Approximate values: calculated results with some random noise added.

Approximate r²SCAN+rVV10 | monolayer MoSSe (S side down) on NiTe2 | unrelaxed work of separation W<sub>sep</sub> | about 0.24 J/m²
We consider Mo hopping between interstitial positions in zinc oxide (q=+3, unpaired electrons: 3) (remark: In r2SCAN a form with the displaced host atom further from the guest, or the host further rearranged, lies up to 0.2 eV below the lowest compact form), for which the approximate r²SCAN upper bound on the 3D migration barrier is about 1.1 eV.
The short answer is that the approximate r²SCAN metastable ε(+5/+4) − E<sub>v</sub> for Ca on the Al site paired with C on the O site in corundum (aluminum oxide) (remark: C_O–Ca_Al(+5) may not be converged) is 1.75 eV.
With the approximate HSE06 functional, the bulk-to-interface segregation energy ΔE<sub>seg</sub> (Si<sub>0.75</sub>Ge<sub>0.25</sub> bulk reference) for Ga substituting for Ge or Si at the Si<sub>0.75</sub>Ge<sub>0.25</sub>/Si(110) heterointerface (1.19×10¹⁴/cm²) (remark: the alloy is an ordered stand-in) works out to -0.07 eV.
The approximate r²SCAN prediction for the solute energy within Al<sub>0.25</sub>Ga<sub>0.75</sub>As referenced to that within GaAs of interstitial H at the Al<sub>0.25</sub>Ga<sub>0.75</sub>As/GaAs(001) interface (1.56×10¹⁴/cm²) is -0.14 eV.
The table lists the approximate r²SCAN strongest segregation energy for Sn in Ta at 400 K as -0.52 eV.
For P on the Si site paired with C on the O site in α-quartz silica (P3<sub>2</sub>21), the approximate HSE06 E<sub>b</sub> (C<sub>O</sub><sup>-1</sup> + P<sub>Si</sub><sup>+1</sup> ⇌ (C<sub>O</sub>–P<sub>Si</sub>)<sup>0</sup>, energy released on pairing) is 2.87 eV.
The predicted E<sub>mig</sub> along [0 1 0] for C hopping between interstitial positions in bixbyite yttria (Ia-3, q=-2), using approximate HSE06, is 1.99 eV.
Note that the approximate HSE06 highest saddle-point energy for solute jumps for Hf-vacancy-assisted migration of Hf-site In in polar orthorhombic hafnia (Pca2<sub>1</sub>, q=-5) (remark: The guest and the vacancy have formal charges of one sign, so they may repel, and be kept together only by the definition; The r2SCAN search in 96 sites also met a path whose top is at only about 2.2 eV) is about 3.17 eV.
[approximate r²SCAN with HSE06 band edges] The Φ<sub>Bn</sub> for Ni on a Cd<sub>2</sub>SeTe(001) substrate (remark: this method failed a lab check: a barrier's change between two contacts on one III–V crystal; this method failed a lab check: a barrier's change between two nitrides or other such compounds on Si or Ge) is about -0.08 eV.
We report the approximate r²SCAN with HSE06 band edges Φ<sub>Bp</sub> for an InNi gate on a-HfO<sub>2</sub> (remark: a learned potential made the glass; doubtful) as about 3.9 eV.
For substitutional P paired with substitutional Ge in silicon, the approximate HSE06 E<sub>b</sub> (Ge<sub>Si</sub><sup>0</sup> + P<sub>Si</sub><sup>+1</sup> ⇌ (Ge<sub>Si</sub>–P<sub>Si</sub>)<sup>+1</sup>, energy released on pairing) is 0.5 eV.
Modelling a Σ27(115) rhodium grain boundary with hydrogen segregated to interstitial position 2 and phosphorus to the tight substitutional position with approximate r²SCAN, one finds that the ΔE<sub>seg</sub> per defect is -0.21 eV.
The table lists the approximate r²SCAN with HSE06 band edges Φ<sub>Bn</sub> for TaPt<sub>3</sub> on a GaN(10-10) substrate (remark: this method failed its lab check) as 0.72 eV.
With approximate r²SCAN+rVV10 with HSE06 band edges, the VBO (film relative to the substrate) for Bi<sub>2</sub>Se<sub>3</sub>(0001) [R-3m] on HfZrO<sub>4</sub>(001) [P2<sub>1</sub>] [ferroelectric hafnia (100)] is about 1.91 eV.
Property: 3D migration barrier; system: Zn migration by the interstitial mechanism in BAs (F-43m, zinc-blende, charge 0) (remark: In r2SCAN a form with the displaced host atom further from the guest, or the host further rearranged, lies up to 0.3 eV below the lowest compact form); approximate HSE06 value: about 0.51 eV.
For the ΔΦ<sub>Bn</sub> for P-doped a-Ni<sub>0.50</sub>(Si,Ge)0.50/Si<sub>0.5</sub>Ge<sub>0.5</sub> contact sample 4 (dopant on Si site 1, plane 2, coordination: 3 Ge + 1 Si), the approximate HSE06 (Ansatz, unrelaxed, k points: 2) value is about -0.4 eV.
The grain-boundary segregation free energy ΔG<sub>seg</sub> for K in Co at 400 K, according to approximate r²SCAN, is -2.46 eV.
